KNb0.25Sb0.75O3/SrSnO3 on CaHf0.25Sn0.75O3(001) by an ML model of a dielectric-dependent hybrid + SOC (remark: this method failed a lab check) → ΔE_v (first layer relative to the second layer) 0.2 eV
junction between PbTiO3 and KNbO3 grown on LaAl0.5Ga0.5O3(001) by an ML model of a dielectric-dependent hybrid + SOC (remark: this method failed a lab check) → ΔE_v (first layer relative to the second layer) 1.3 eV
junction between SrTiO3 and AgTaO3 grown on GdScO3(001) by an ML model of a dielectric-dependent hybrid + SOC (remark: this method failed a lab check) → ΔE_v (first layer relative to the second layer) -0.3 eV
PbSn0.75Ti0.25O3/PbHfO3 on SrTiO3(001) by an ML model of a dielectric-dependent hybrid + SOC (remark: this method failed a lab check) → ΔE_v (first layer relative to the second layer) -0.1 eV
LaAl0.75Lu0.25O3/LaAl0.5Y0.5O3 on SrTiO3(001) by an ML model of a dielectric-dependent hybrid + SOC (remark: this method failed a lab check) → ΔE_v (first layer relative to the second layer) 0.2 eV
junction between β-Al0.5Ga1.5O3 and β-Al1.5In0.5O3 grown on β-Al0.5In0.5GaO3(001) by an ML model of a dielectric-dependent hybrid + SOC (remark: this method failed a lab check) → ΔE_v (first layer relative to the second layer) 0.4 eV
K0.5Na0.5TaO3/La0.5Y0.5ScO3 on LaAl0.5Y0.5O3(001) by an ML model of a dielectric-dependent hybrid + SOC (remark: this method failed a lab check) → ΔE_v (first layer relative to the second layer) 0.0 eV
junction between AgNbO3 and Ba0.5Pb0.5TiO3 grown on Sr0.5Pb0.5SnO3(001) by an ML model of a dielectric-dependent hybrid + SOC (remark: this method failed a lab check) → ΔE_v (first layer relative to the second layer) 0.0 eV
junction between La0.5Bi0.5ScO3 and KTa0.75Nb0.25O3 grown on LaScO3(001) by an ML model of a dielectric-dependent hybrid + SOC (remark: this method failed a lab check) → ΔE_v (first layer relative to the second layer) 0.7 eV
junction between β-Al0.75Ga1.25O3 and β-AlIn0.5Ga0.5O3 grown on β-Al1.5Ga0.5O3(010) by an ML model of a dielectric-dependent hybrid + SOC (remark: this method failed a lab check) → ΔE_v (first layer relative to the second layer) 0.0 eV
junction between β-Al0.75In0.5Ga0.75O3 and β-Al0.25Ga1.75O3 grown on β-Al1.25In0.25Ga0.5O3(010) by an ML model of a dielectric-dependent hybrid + SOC (remark: this method failed a lab check) → ΔE_v (first layer relative to the second layer) 0.1 eV
Sr0.5Pb0.5TiO3/LaSc0.75Lu0.25O3 on KTaO3(001) by an ML model of a dielectric-dependent hybrid + SOC (remark: this method failed a lab check) → ΔE_v (first layer relative to the second layer) 0.7 eV
junction between LaAl0.75Sc0.25O3 and Sr0.5Pb0.5Sn0.75Ge0.25O3 grown on AgSbO3(001) by an ML model of a dielectric-dependent hybrid + SOC (remark: this method failed a lab check) → ΔE_v (first layer relative to the second layer) -0.5 eV
junction between NaNbO3 and AgTaO3 grown on BaTiO3(001) by an ML model of a dielectric-dependent hybrid + SOC (remark: this method failed a lab check) → ΔE_v (first layer relative to the second layer) -0.4 eV
junction between PbZr0.5Ti0.5O3 and Sr0.5Pb0.5SnO3 grown on K0.5Ag0.5NbO3(001) by an ML model of a dielectric-dependent hybrid + SOC (remark: this method failed a lab check) → ΔE_v (first layer relative to the second layer) 0.4 eV
β-Ga2O3/β-Al0.25In0.5Ga1.25O3 on β-Al1.5In0.25Ga0.25O3(001) by an ML model of a dielectric-dependent hybrid + SOC (remark: this method failed a lab check) → ΔE_v (first layer relative to the second layer) -0.3 eV